Values estimated by a neural network:

With ML-r²SCAN+rVV10, we obtain for ordered W0.25Mo0.75Te0.5Se1.5 [P-6m2, #187] a ΔHf of -0.57 eV atom⁻¹. Calculations on amorphous Ti75Nb25 oxide with ML-r²SCAN with HSE06's shift (remark: a learned potential made the glass; this method failed a lab check) yield an estimated Tauc-plot optical bandgap of 4.03 eV. With ML-r²SCAN, we obtain for the (210) ZrRhAl surface [Pnma, #62] a vacuum work function of 4.15 eV. With ML-r²SCAN, we obtain for ThFe4P12 [Im-3, #204] a compression modulus of 176 GPa. With ML-r²SCAN+D4, we obtain for the (001) surface of Ge4SeTe3 [P-1] an ionization potential of 4.65 eV. Calculations on amorphous Al0.55Hf0.34La0.11O1.32N0.23 with ML-r²SCAN+rVV10 (remark: a learned potential made the glass) yield a ΔE_form of -3.14 eV atom⁻¹. With ML-r²SCAN+rVV10, we obtain for the (301) Sc5Zn6InSb surface [I4/mmm, #139] a vacuum work function of 4.04 eV. With ML-r²SCAN with HSE06's shift, we obtain for amorphous Se47Si20S19Te14 (remark: a learned potential made the glass; this method failed a lab check) an estimated Tauc-plot optical bandgap of 1.40 eV.